Estimated by a model fitted to DFT

Calculations on Sn(100) on a CsF(110) substrate with surrogate r2SCAN+rVV10 (remark: this method failed a lab check: work of separation) yield an ideal work of separation of 0.42 J m-2. Calculations on Ti(0001) on top of rock salt-type LiCl(110) with surrogate r2SCAN+rVV10 (remark: this method failed a lab check: a work of adhesion's change between two substrates) yield an ideal work of separation of 0.95 J m-2. Calculations on Sb(0001) on top of Mg-terminated aluminium diboride-type MgB2(0001) with surrogate r2SCAN+rVV10 (remark: this method has passed no lab check, and failed one on pairs that react) yield an ideal work of separation of 0.93 J m-2. With surrogate r2SCAN+rVV10, we obtain for CaTi2O4(021) on a MnGa(001) substrate an ideal work of separation of 2.93 J m-2.